These calculated values have been blurred a little, so none is exact.

Entry for the SrTiN$_{2}$(001) (P4/nmm)/AlInAs$_{2}$(001) (P$\bar{4}$m2) [zincblende (100)] interface: approximate r²SCAN+rVV10 work of separation (WoS) = about 1.15 J m-2.
Q: What is the approximate r²SCAN+rVV10 work of separation (WoS) for the holmium arsenide (100) (Fm$\bar{3}$m)/cobalt disulfide (100) (Pa$\bar{3}$) interface? A: about 1.02 J m-2.
In the case of the cobalt disilicide (110) (Fm$\bar{3}$m)/zinc pyrovanadate (021) (C2/m) interface (remark: this method failed a lab check: work of separation), the work of separation (WoS) from approximate r²SCAN+rVV10 is about 1.63 J m-2.
For the iridium(111)/calcium tungstate (001) interface (remark: this method failed a lab check: a work of adhesion's change between two substrates), approximate r²SCAN+rVV10 gives the interfacial cleavage energy as about 0.28 J m-2.
Next is the zinc oxide (10$\bar{1}$0) (P6$_{3}$mc)/cadmium germanium arsenide (100) (I$\bar{4}$2d) interface, where approximate r²SCAN+rVV10 puts the work of separation (WoS) at about 1.48 J m-2.
The approximate r²SCAN+rVV10 result for the work of separation (WoS) of the CuMnAs(100) (P4/nmm)/silicon triboride (110) (Imma) interface (remark: this method failed a lab check: work of separation) is 2.00 J m-2.
In this work, the work of separation (WoS) for the tantalum(110) (Im$\bar{3}$m)/titanium(10$\bar{1}$0) (P6$_{3}$/mmc) interface at the approximate r²SCAN+rVV10 level is about 4.51 J m-2.
According to approximate r²SCAN+rVV10, the work of separation (WoS) for the lithium iodide (100) (Fm$\bar{3}$m)/zirconia(111) (Fm$\bar{3}$m) interface equals about 0.8 J m-2.
The work of separation (WoS) for the yttrium oxyfluoride (0001) (R$\bar{3}$m)/lead sulfide (111) (Fm$\bar{3}$m) interface, according to approximate r²SCAN+rVV10, is about 0.7 J m-2.
Q: What is the approximate r²SCAN+rVV10 work of separation (WoS) for the tristrontium silicate (101) (P4/ncc)/yttrium orthosilicate (10$\bar{1}$) (C2/c) interface? A: about 1.08 J m-2.
Evaluating the work of separation (WoS) for the indium monoselenide (0001) (R3m)/cadmium sulfide (10$\bar{1}$0) (P6$_{3}$mc) interface with approximate r²SCAN+rVV10 gives about 0.88 J m-2.
Here the work of separation (WoS) for P6/mmm YSi2(11-20) on R-3c Al2O3(0001) (remark: this method failed a lab check: work of separation) is given by approximate r²SCAN+rVV10 as 1.1 J m-2.
The approximate r²SCAN+rVV10 data give the work of separation (WoS) for the FeAl$_{6}$(001) (Cmcm)/barium stannate (110) (Pm$\bar{3}$m) interface (remark: this method failed a lab check: work of separation) as about 2.5 J m-2.
With exchange and correlation described by approximate r²SCAN+rVV10, the work of separation (WoS) for the indium monoselenide (0001) (P$\bar{6}$m2)/barium titanate (100) (P4mm) interface is 0.13 J m-2.
As for the potassium niobate (010) (Amm2)/copper(I) sulfide (100) (P4$_{3}$2$_{1}$2) interface, the work of separation (WoS) with approximate r²SCAN+rVV10 comes out at about 0.83 J m-2.
Q: What is the approximate r²SCAN+rVV10 work of separation (WoS) for the BaNbO$_{3}$(100) (Pm$\bar{3}$m)/copper disulfide (100) (Pa$\bar{3}$) interface? A: 1.75 J m-2.
